Crystal	Symmetry	Functional	Rigidity modulus [GPa]
LaSSeTl	#160	ML-r2SCAN	17.7
C5GeTa6Zr4	#147	ML-r2SCAN	125